Estimates for ideal, clean interfaces

crystal	functional	remark	work of separation [J/m²]
CuAu(101) on C-ended WC(0001) (tungsten carbide structure)	ML-r2SCAN+rVV10	this method has passed no lab check, and failed one on pairs that react	3.27
C15 YNi₂ (110)/tetragonal W₅Si₃ (110) interface	ML-r2SCAN+rVV10	-	4.51
cubic HfB₁₂ (111)/TiSi2-type RuAl₂ (001) interface	ML-r2SCAN+rVV10	this method failed a lab check: work of separation	4.27
cubic PtAl (100)/tetragonal TiH₂ (101) interface	ML-r2SCAN+rVV10	-	2.02
hexagonal ZrB₂ (0001)/tetragonal Ta₃B₂ (100) interface	ML-r2SCAN+rVV10	-	5.47
rock-salt NaI (110)/orthorhombic CaZrO₃ (100) interface	ML-r2SCAN+rVV10	-	0.58
4H SiC(10-10) on Pnnm FeAs2(010)	ML-r2SCAN+rVV10	-	2.42
β′-TaRu (110)/cubic InSb (100) interface	ML-r2SCAN+rVV10	this method failed a lab check: work of separation	2.49
P-3m1 SnSe2(0001) on P4mm PbTiO3(100)	ML-r2SCAN+rVV10	-	0.4
orthorhombic PtF₄ (110)/orthorhombic AlInN₂ (010) [wurtzite (10-10)] interface	ML-r2SCAN+rVV10	-	1.7
rhombohedral MgPSe₃ (0001)/cubic CeO₂ (111) interface	ML-r2SCAN+rVV10	-	0.6
tetragonal Mo₂B (101)/tetragonal NbP (103) interface	ML-r2SCAN+rVV10	-	3.65